Output of a DFT surrogate for materials that may not exist

We ran ML-r²SCAN on Ba3VIrO6 [R-3c] and found that its widest phonon gap is 24 cm-1.

When tetragonal Cs2PF4 [I4/mmm, #139] is calculated with ML-r2SCAN+U, the widest phonon gap is 77 cm-1.